1. MgTaVSiIr₂P₃ (Cc, monoclinic): ML-DFT (r2SCAN) elastic shear modulus 83 GPa
2. AgBiS₂ (Pnma, orthorhombic), chlorine at the sulfur position: ML-r2SCAN+rVV10 with HSE06 band edges (remark: further charges may be stable) (0/-) CTL above the VBM 1.64 eV
3. W₃Hf electrode on a-HfO₂: ML-DFT (r2SCAN) (remark: a learned potential made the glass) work of adhesion Wad for rigid separation 3.45 J m-2
4. RbNaCe₂H₁₆N₈ (P1, triclinic): ML-hybrid DFT (HSE06) electronic part of the relative permittivity (εel) 3.01
5. Cu₃Au (111) on an YVO₄ (110) substrate: ML-r2SCAN+rVV10 with HSE06 band edges electron Schottky barrier 0.38 eV
6. Y₃Au₂/AlSb (001): ML-DFT (r2SCAN) energy per unit interface area -0.54 J m-2
7. PbNb₂O₆ (0001) surface (R3, rhombohedral): ML-r2SCAN+rVV10 specific surface energy 0.60 J m-2
8. Ca₁₆Sb₃₁AsO₆₄ (Cm, monoclinic): ML-r2SCAN+rVV10 ΔEf -1.99 eV per atom
9. ZrMnNi (101) surface (P-1, triclinic): ML-DFT (r2SCAN) specific surface energy 2.10 J m-2
10. CsBPu₂S₄ (Cmcm, orthorhombic): ML-hybrid DFT (HSE06) estimated E_gap 0.41 eV
11. amorphous Ta72Y22Mg6 oxide: ML-r2SCAN with HSE06's shift (remark: a learned potential made the glass; this method failed a lab check) estimated optical gap E_opt from Tauc extrapolation 4.80 eV
12. LiPb₃O₆ (R3, rhombohedral), neutral lead vacancy, Pb-rich conditions: ML-DFT (r2SCAN) energy of formation 3.55 eV
13. Li₄BaBi₂ (P-6c2, hexagonal): ML-hybrid DFT (HSE06) estimated E_gap 0.85 eV
14. NaPrCd₂S₄ (P-3m1, trigonal), cadmium diffusing interstitially, ion charge: 1, path: the easiest: ML-HSE06 on a learned potential's paths Em 0.57 eV
15. Dy2V2GaSi3 (P21/m), neutral Dy vacancy, Dy-rich: ML-DFT (r2SCAN) energy of formation 4.11 eV
16. Zn4Ga4PAs3Te4 (P2221), (110) surface: ML-r2SCAN+rVV10 specific surface energy 0.62 J m-2
17. Cs3Na3MgBr8 (R-3m): ML-r2SCAN+rVV10 estimated E_gap 4.58 eV
18. F-43m InAs (110)/F-43m BAs (110) heterojunction: ML-r2SCAN+rVV10 with HSE06 band edges valence band discontinuity ΔEv (positive if higher in InAs) -0.36 eV
19. CuYP₂Se₆ (0001) surface (P-31c, trigonal), from the bulk band edges: ML-hybrid DFT (HSE06) E_vac − E_VBM 6.21 eV
20. junction between KNbO₃ and BaₓPb₁₋ₓSnO₃ (x = 0.5) grown on NaTa₀.₂₅Sb₀.₇₅O₃(001): an ML model of a dielectric-dependent hybrid+SOC (remark: this method failed a lab check) conduction band discontinuity ΔEc (positive if higher in Ba₀.₅Pb₀.₅SnO₃) 0.53 eV
21. Ni3AgAs3 (Imma), As and Ni on each other's sites, charge: 0: ML-r2SCAN+rVV10 close anti-site pair energy 2.20 eV
22. ZnIrAg₂ (001) surface (P2/m, monoclinic): ML-DFT (r2SCAN) work function Φ 4.22 eV
23. Cu (001) on a corundum-structured In₂O₃ (0001) substrate: ML-r2SCAN+rVV10 with HSE06 band edges electron Schottky barrier -0.30 eV
24. PtAlNbO6 (P21), at 300 K: ML-DFT (r2SCAN) isotopically pure κph 13.2 W/(m K)
25. LaHf₃N₄ (01-18) surface (R-3m, rhombohedral): ML-DFT (r2SCAN) work function Φ 1.83 eV
26. junction between InP₁₋ₓSbₓ (x = 0.4375) and In₀.₃₇₅Al₀.₆₂₅As₀.₅Sb₀.₅ grown on In₀.₃₁₂₅Ga₀.₆₈₇₅Sb(001): ML-HSE06+SOC (remark: this method failed a lab check) valence band discontinuity ΔEv (positive if higher in InP₀.₅₆₂₅Sb₀.₄₃₇₅) 0.02 eV
27. junction between KₓAg₁₋ₓTaO₃ (x = 0.5) and SrSnO₃ grown on SrTiO₃(001): an ML model of a dielectric-dependent hybrid+SOC (remark: this method failed a lab check) conduction band discontinuity ΔEc (positive if higher in SrSnO₃) 0.32 eV
28. P6₃/mmc GaS (0001)/I4₁/amd Mg₂NF (001) stack: ML-r2SCAN+rVV10 (remark: this method failed a lab check) interfacial work of separation 0.36 J m-2
29. amorphous W13Zr10Te35S42: ML-r2SCAN with HSE06's shift (remark: a learned potential made the glass; this method failed a lab check) estimated optical gap E_opt from Tauc extrapolation 1.11 eV
30. P-1 HfZrO₄ (001) [baddeleyite (001)]/I4/mmm Cs₂HgO₂ (110) stack: ML-r2SCAN+rVV10 (remark: this method failed a lab check) interfacial work of separation 1.04 J m-2
31. MgTa₂N₄ (110) surface (P4₁22, tetragonal), from the bulk band edges: ML-DFT (r2SCAN) E_vac − E_VBM 5.15 eV
32. Ca₃Mg₈Ta₆Nb₂N₁₈ (100) surface (P4/mmm, tetragonal): ML-DFT (r2SCAN) specific surface energy 1.17 J m-2